Estimated by a model fitted to DFT

Compound  Space group  Case  Method  Result
fluorite CaF2  -  Cl_i-Cu_i complex  surrogate HSE06  binding energy (positive if they attract) (Cl_i(0) + Cu_i(+2) → Cl_i–Cu_i(+2)) 0.59 eV
4H-SiC  -  complex of Cr substituting for C and an interstitial H atom at nearest-neighbour separation  ML-HSE06  binding energy of the 0 complex 1.57 eV
rutile SnO2  P42/mnm  first-neighbour pair formed by the Si-on-Sn substitution and the O monovacancy  surrogate HSE06  energy released by the reaction Si_Sn(0) + v_O(0) → Si_Sn–v_O(0) 0.13 eV
wurtzite ZnO  P63mc  As on O's site next to S on O's site  ML-estimated HSE06  binding energy with pair and constituents neutral 0.33 eV
zircon-type ZrSiO4  -  tungsten on the zirconium site beside a phosphorus atom occupying an oxygen site  surrogate HSE06  complex binding energy, P_O(-1) + W_Zr(+1) → P_O–W_Zr(0) 1.48 eV
zinc-blende AlAs  -  single K interstitial with Na substituting for Al as its nearest neighbour  ML-estimated HSE06  neutral-state association energy 2.34 eV
wurtzite GaN  P63mc  one Cd atom in place of a host Ga atom with Sr occupying one Ga site as its nearest neighbour  ML-estimated HSE06  binding energy for E_F pinned at mid-gap -0.48 eV
C  Fd-3m  single Li interstitial next to the Te_C substitutional defect  estimated HSE06  energy released by the reaction Te_C(+1) + Li_i(+1) → Te_C–Li_i(+2) 0.14 eV
bulk hexagonal BN  -  Na occupying one B site adjacent to Nb at a site normally held by B  ML-predicted HSE06  binding energy (positive if they attract) (Fermi level at the valence band's top) 1.79 eV
antiferrodistortive SrTiO3  -  Li on Ti's site next to Li on Ti's site  ML-HSE06  energy lowering upon pairing, Li_Ti(-3) + Li_Ti(-1) → Li_Ti–Li_Ti(-4) 0.15 eV
rutile GeO2  -  O substituting for Ge paired with a Ge vacancy  ML-predicted HSE06  complex binding energy for total charge -1 2.39 eV
bixbyite In2O3  Ia-3  one H atom in an interstitial position in the first coordination shell of As substituting for O  estimated HSE06  binding energy of the complex formed via As_O(+5) + H_i(+1) → As_O–H_i(+6) -1.45 eV
InP  -  defect pair of vanadium at an interstitial site and silicon replacing indium  ML-predicted HSE06  E_bind for Si_In[+1] + vanadium_i[0] → (Si_In-vanadium_i)[+1] (positive means attraction) 0.28 eV
rhombohedral LaAlO3  -  1NN complex of one Fe atom in an interstitial position with substitutional Mn on the La site  estimated HSE06  binding energy (positive if they attract) (Mn_La(+1) + Fe_i(+4) → Mn_La–Fe_i(+5)) 0.32 eV
Hf0.5Zr0.5O2 in hafnia's polar orthorhombic form, with Hf and Zr in alternate (001) planes  -  complex of Ge at a Zr site and a vacant O site  ML-estimated HSE06  binding energy with pair and constituents neutral 1.68 eV
crystalline InGaZnO4, with Ga and Zn ordered in rows  -  iron replacing an indium atom paired with lithium in place of one gallium atom  estimated HSE06  E_B (neutral) 0.34 eV
wurtzite AlN  P63mc  C_Al-V_Al pair  ML-HSE06  binding energy associated with C_Al(+1) + v_Al(0) → C_Al–v_Al(+1) 1.39 eV
cubic Y2O3  Ia-3  B_Y substitutional defect and a single C atom replacing O on neighbouring sites  ML-predicted HSE06  pair binding energy (B_Y(0) + C_O(+4) → B_Y–C_O(+4)) 3.4 eV
orthorhombic Si2N2O  -  single Li interstitial adjacent to the Na_Si substitutional defect  ML-predicted HSE06  energy gain upon Na_Si(-3) + Li_i(+1) → Na_Si–Li_i(-2) 3.08 eV
zinc-blende GaAs  -  K_Ga substitution paired with titanium replacing a gallium atom  surrogate HSE06  pair binding energy for a Fermi level at mid-gap 0.77 eV
alpha-quartz SiO2  P3221  Cu_Si-Zn_Si complex  ML-predicted HSE06  Fermi-level-dependent binding energy at the conduction band's bottom -2.79 eV
In0.5Ga0.5As, with In and Ga in alternate (001) planes (the real alloy is mostly random)  -  complex of a vacant As site and an extra, interstitial K atom  ML-HSE06  reaction energy gain for v_As(+1) + K_i(+1) + 2 e⁻ → v_As–K_i(0) 0.32 eV
monoclinic HfO2  -  Sn on Hf's site next to interstitial Cr  estimated HSE06  energy released by the reaction Sn_Hf(0) + Cr_i(+3) → Sn_Hf–Cr_i(+3) 0.22 eV
bulk 2H-WSe2  -  nearest-neighbour configuration of one Ge atom in place of a host W atom and the Ti_W substitutional defect  ML-predicted HSE06  fixed-charge binding energy for Ge_W(0) + Ti_W(0) → Ge_W–Ti_W(0) 0.01 eV
diamond-cubic Ge  -  C on Ge's site next to interstitial K  estimated HSE06  binding energy of the +1 complex -0.05 eV
zinc-blende CdTe  -  first-neighbour pair formed by substitutional S on the Te site and N substituting for Te  ML-HSE06  neutral complex dissociation energy -0.01 eV
bulk 2H-MoS2  -  substitutional Sn on the Mo site next to the Mo vacancy  estimated HSE06  binding energy when E_F lies at mid-gap 0.71 eV
monoclinic ZrO2  -  F on O's site next to interstitial N  ML-estimated HSE06  pair binding energy (F_O(+1) + N_i(-1) → F_O–N_i(0)) 0.51 eV
litharge-type SnO  -  Ga_Sn-Si_Sn complex  ML-HSE06  binding energy (positive if they attract) (Ga_Sn(0) + Si_Sn(0) → Ga_Sn–Si_Sn(0)) 0.12 eV
α-Al2O3  -  magnesium on the aluminum site paired with a Nb_Al substitution  ML-HSE06  pair binding energy (Mg_Al(-1) + Nb_Al(-1) → Mg_Al–Nb_Al(-2)) -0.31 eV
β-Ga2O3  -  Ca on Ga's site next to K on Ga's site  ML-predicted HSE06  binding energy (positive if they attract) (Ca_Ga(-1) + K_Ga(-1) → Ca_Ga–K_Ga(-2)) 0.05 eV
rock-salt MgO  -  C on O's site next to a vacancy of O  ML-HSE06  binding energy (attraction positive) for C_O(+6) + v_O(+2) → C_O–v_O(+8) -3.61 eV